In7AlO12 (C2/c), at 300 K / ML-r2SCAN / heat capacity weighted anharmonic linewidth percent of frequency 1.76
Gd2HfO5 (Cmcm), temp. 300 K / ML-r2SCAN / heat capacity weighted anharmonic linewidth percent of frequency 1.99
Cs3K3Sb2Te3S3 (P1), temp. 300 K / ML-r²SCAN+rVV10 / heat capacity weighted anharmonic linewidth percent of frequency 5.68
ordered Mg0.75Cd0.25Se (Pmn2_1), temp. 300 K / ML-r²SCAN+rVV10 / heat capacity weighted anharmonic linewidth percent of frequency 0.92
MgP2 (Pna2_1), temp. 300 K / ML-r2SCAN / heat capacity weighted anharmonic linewidth percent of frequency 0.78
CaNi2S4 (P2_1/m), temp. 300 K / ML-r2SCAN / heat capacity weighted anharmonic linewidth percent of frequency 1.51
Sn4O(PO4)2 (P2_1/c), temp. 300 K / ML-r2SCAN / heat capacity weighted anharmonic linewidth percent of frequency 4.19
MgGa2Se2S2 (R-3m), temp. 300 K / ML-r²SCAN+rVV10 / heat capacity weighted anharmonic linewidth percent of frequency 1.02
La4O4Se3 (Amm2), at 300 K / ML-r2SCAN / heat capacity weighted anharmonic linewidth percent of frequency 1.78
Na4Tb3GdF16 (Imm2), at 300 K / ML-r2SCAN / heat capacity weighted anharmonic linewidth percent of frequency 6.04
CuNbO3F (P-1), temp. 300 K / ML-r2SCAN / heat capacity weighted anharmonic linewidth percent of frequency 2.05
Rb3NaTh2S6 (C2/m), temp. 300 K / ML-r²SCAN+rVV10 / heat capacity weighted anharmonic linewidth percent of frequency 2.86
HoAsO4 (holmium(III) arsenate) (Cmmm), temp. 300 K / ML-r2SCAN / heat capacity weighted anharmonic linewidth percent of frequency 1.82
ErGa3Fe4O12 (Im-3), at 300 K / ML-r²SCAN+U / heat capacity weighted anharmonic linewidth percent of frequency 3.87
Sr7LiZn21BO30 (Pmn2_1), temp. 300 K / ML-r2SCAN / heat capacity weighted anharmonic linewidth percent of frequency 3.20
InGa2ScS6 (C2/c), temp. 300 K / ML-r2SCAN / heat capacity weighted anharmonic linewidth percent of frequency 3.13
MgZnOS (P63mc), at 300 K / ML-r2SCAN / heat capacity weighted anharmonic linewidth percent of frequency 1.16
EuZrSbO6 (P4_2nm), temp. 300 K / ML-r²SCAN+U / heat capacity weighted anharmonic linewidth percent of frequency 1.66
BaCu4TiO(TaO4)4 (P42_12), temp. 300 K / ML-r2SCAN / heat capacity weighted anharmonic linewidth percent of frequency 2.45
Cu2MgSiSe3O (Cm), temp. 300 K / ML-r2SCAN / heat capacity weighted anharmonic linewidth percent of frequency 3.45
CaMnCl4 (Cmmm), at 300 K / ML-r²SCAN+U+rVV10 / heat capacity weighted anharmonic linewidth percent of frequency 4.13
Mg2NBr (R-3m), temp. 300 K / ML-r2SCAN / heat capacity weighted anharmonic linewidth percent of frequency 2.26
DyS2 (dysprosium disulfide) (P2_1/c), temp. 300 K / ML-r2SCAN / heat capacity weighted anharmonic linewidth percent of frequency 2.02
Cs2LiAsO4 (Cmc21), at 300 K / ML-r2SCAN / heat capacity weighted anharmonic linewidth percent of frequency 4.60
Ba7Zr(BiO3)6 (R-3), temp. 300 K / ML-r2SCAN / heat capacity weighted anharmonic linewidth percent of frequency 6.49
ZnMnGa2O6 (R3), at 300 K / ML-r²SCAN+U / heat capacity weighted anharmonic linewidth percent of frequency 2.00
Tl3TaSe4 (thallium tantalum selenide) (P6_3), temp. 300 K / ML-r2SCAN / heat capacity weighted anharmonic linewidth percent of frequency 6.96
Hg5Zn7S12 (I-4), temp. 300 K / ML-r²SCAN+rVV10 / heat capacity weighted anharmonic linewidth percent of frequency 3.36
SrSbAsO6 (P312), temp. 300 K / ML-r2SCAN / heat capacity weighted anharmonic linewidth percent of frequency 1.02
Sc4O3(BO3)2 (P21/c), at 300 K / ML-r2SCAN / heat capacity weighted anharmonic linewidth percent of frequency 2.46
La2ZnSiO6 (P21/c), at 300 K / ML-r2SCAN / heat capacity weighted anharmonic linewidth percent of frequency 3.15
BiScS3 (Pnma), temp. 300 K / ML-r²SCAN+rVV10 / heat capacity weighted anharmonic linewidth percent of frequency 2.45